Rough figures, taken from calculations and perturbed at random

With approximate HSE06, we obtain for the first-neighbour pair formed by Ge substituting for Si and a vacant Si site in β-Si3N4 (remark: Ge_Si–v_Si can rearrange into a lower defect; v_Si can rearrange into a lower defect) a binding energy (positive if they attract) (Ge_Si(0) + v_Si(-1) → Ge_Si–v_Si(-1)) of 0.14 eV. Calculations on the nearest-neighbour configuration of N substituting for O and F occupying one O site in quartz-type GeO2 with approximate HSE06 (remark: F_O–N_O(0) has rearranged away from the named sites) yield a neutral binding energy of 4.16 eV.